compound, symmetry, system, theory, remark, result
BaTa2O3(PO4)2, R-3m, (02-21) surface, ML-DFT (r2SCAN), -, surface energy per unit area 1.01 J/m2
Th3Ru4Al, Im-3m, (310) surface, an ML model of the study of adsorption in HSE06 (starting from r²SCAN's structures), -, E_ads of CO (HSE06) -2.37 eV
ScMgZn6 intermetallic, No. 38, (131) surface, an ML model of the study of adsorption in HSE06 (starting from r²SCAN's structures), -, HSE06 adsorption energy of S -2.22 eV
Au1 Pd3 Pt4 Rh4 Ta4, No. 119, -, ML-DFT (r2SCAN), -, bulk elastic modulus 256 GPa
β-Al1.25In0.5Ga0.25O3/β-AlIn0.5Ga0.5O3 on β-Ga2O3(001), -, -, an ML model of a dielectric-dependent hybrid+SOC, this method failed a lab check, Ev(β-Al1.25In0.5Ga0.25O3) - Ev(β-AlIn0.5Ga0.5O3) -0.16 eV
Ca3 In2 O6, No. 167, "(12-32) surface, from the bulk band edges", ML-DFT (r2SCAN), -, ionization potential (IP) 5.08 eV
Al42H33Ni25 glass (density 2.530 g/cm³), -, -, ML-r²SCAN+rVV10, a learned potential made the glass, formation energy E_f -0.11 eV per atom
Si0.74Ta0.26O1.13N0.67 glass, -, -, ML-DFT (r2SCAN), a learned potential made the glass, energy of formation -2.11 eV per atom
La6Ga8Si4Pd3Au9, P4/mmm, -, ML-DFT (r2SCAN), -, unscreened plasma frequency 3.87 eV
SiO2-TiO2 glass (molar ratio 66:34), -, -, ML-DFT (r2SCAN), a learned potential made the glass, energy of formation -2.94 eV per atom
ZrGa/InAs (001) interface, -, -, ML-r²SCAN with HSE06 band edges, this method failed a lab check, Schottky barrier height for electrons -0.43 eV
ZrC/Ga2AsP (110) interface, -, -, ML-DFT (r2SCAN), -, interface energy per unit area 0.39 J/m2